Rough figures, taken from calculations and perturbed at random

approximate HSE06 run on wurtzite ZnO, nearest-neighbor pair of S replacing an O atom and a S_O substitution (remark: the host may rearrange around S_O(+2)) finished: pair binding energy for a Fermi level at the valence band's top = 0.21 eV
approximate HSE06 run on diamond cubic Si in Fd-3m, nearest-neighbor pair of a vacancy on the Si site and an Au atom occupying a Si site finished: E_B (neutral) = 2.94 eV